{"formula": "a-Mg₀.₇Lu₀.₃O₁.₁₅/Si", "xc": "ML-r²SCAN with hybrid band edges", "remark": "a learned potential made the glass; this method failed a lab check", "conduction band discontinuity (Mg₀.₇Lu₀.₃O₁.₁₅ relative to Si) [eV]": 1.5}
{"formula": "a-Si₀.₉Ti₀.₁O₁.₇₁N₀.₁₉/GaN", "xc": "ML-r²SCAN with hybrid band edges", "remark": "a learned potential made the glass; this method failed a lab check", "conduction band discontinuity (Si₀.₉Ti₀.₁O₁.₇₁N₀.₁₉ relative to GaN) [eV]": 2.7}
{"formula": "a-Ti₀.₆Zn₀.₄O₁.₆/Si", "xc": "ML-r²SCAN with hybrid band edges", "remark": "a learned potential made the glass; this method failed a lab check", "conduction band discontinuity (Ti₀.₆Zn₀.₄O₁.₆ relative to Si) [eV]": 0.4}
{"formula": "a-Hf₀.₈Sm₀.₂O₁.₃₈N₀.₃₅/4H-SiC", "xc": "ML-r²SCAN with hybrid band edges", "remark": "a learned potential made the glass; this method failed a lab check; 4f levels left out", "conduction band discontinuity (Hf₀.₈Sm₀.₂O₁.₃₈N₀.₃₅ relative to 4H-SiC) [eV]": 0.3}
{"formula": "a-Al₀.₈Ge₀.₂O₁.₁₆N₀.₂₉/Si", "xc": "ML-r²SCAN with hybrid band edges", "remark": "a learned potential made the glass; this method failed a lab check", "conduction band discontinuity (Al₀.₈Ge₀.₂O₁.₁₆N₀.₂₉ relative to Si) [eV]": 0.9}
{"formula": "a-Be₀.₉Lu₀.₁O₁.₀₅/GaN", "xc": "ML-r²SCAN with hybrid band edges", "remark": "a learned potential made the glass; this method failed a lab check", "conduction band discontinuity (Be₀.₉Lu₀.₁O₁.₀₅ relative to GaN) [eV]": 2.8}
{"formula": "amorphous Si0.8P0.2O2.1 on monolayer MoTe2", "xc": "ML-r²SCAN with hybrid band edges", "remark": "a learned potential made the glass; this method failed a lab check", "conduction band discontinuity (Si₀.₈P₀.₂O₂.₁ relative to MoTe₂) [eV]": 2.3}
{"formula": "a-TiCaO₃/4H-SiC", "xc": "ML-r²SCAN with hybrid band edges", "remark": "a learned potential made the glass; this method failed a lab check", "conduction band discontinuity (TiCaO₃ relative to 4H-SiC) [eV]": -0.2}
{"formula": "a-Dy₀.₆Ga₀.₄O₁.₅/InAs", "xc": "ML-r²SCAN with hybrid band edges", "remark": "a learned potential made the glass; this method failed a lab check; 4f levels left out", "conduction band discontinuity (Dy₀.₆Ga₀.₄O₁.₅ relative to InAs) [eV]": 2.6}
{"formula": "amorphous La0.7Ga0.3O1.5 on GaP", "xc": "ML-r²SCAN with hybrid band edges", "remark": "a learned potential made the glass; this method failed a lab check", "conduction band discontinuity (La₀.₇Ga₀.₃O₁.₅ relative to GaP) [eV]": 1.2}
{"formula": "amorphous Hf0.9Nd0.1O1.95 on Si3Ge", "xc": "ML-r²SCAN with hybrid band edges", "remark": "a learned potential made the glass; this method failed a lab check; 4f levels left out", "conduction band discontinuity (Hf₀.₉Nd₀.₁O₁.₉₅ relative to Si₃Ge) [eV]": 1.9}
{"formula": "a-Zr₀.₉Ta₀.₁O₂.₀₅/InGaAs₂", "xc": "ML-r²SCAN with hybrid band edges", "remark": "a learned potential made the glass; this method failed a lab check", "conduction band discontinuity (Zr₀.₉Ta₀.₁O₂.₀₅ relative to InGaAs₂) [eV]": 2.3}
{"formula": "a-Dy₂Si₂O₇/InGaAs₂", "xc": "ML-r²SCAN with hybrid band edges", "remark": "a learned potential made the glass; this method failed a lab check; 4f levels left out", "conduction band discontinuity (Dy₂Si₂O₇ relative to InGaAs₂) [eV]": 3.6}
{"formula": "a-Ti₀.₉B₀.₁O₁.₁₉N₀.₅₁/single-layer MoTe₂", "xc": "ML-r²SCAN with hybrid band edges", "remark": "a learned potential made the glass; this method failed a lab check", "conduction band discontinuity (Ti₀.₉B₀.₁O₁.₁₉N₀.₅₁ relative to MoTe₂) [eV]": -0.1}
{"formula": "a-ZrO₂/InGaP₂", "xc": "ML-r²SCAN with hybrid band edges", "remark": "a learned potential made the glass; this method failed a lab check", "conduction band discontinuity (ZrO₂ relative to InGaP₂) [eV]": 1.4}
{"formula": "a-Ti₀.₈Ta₀.₂O₂.₁/4H-SiC", "xc": "ML-r²SCAN with hybrid band edges", "remark": "a learned potential made the glass; this method failed a lab check", "conduction band discontinuity (Ti₀.₈Ta₀.₂O₂.₁ relative to 4H-SiC) [eV]": -0.3}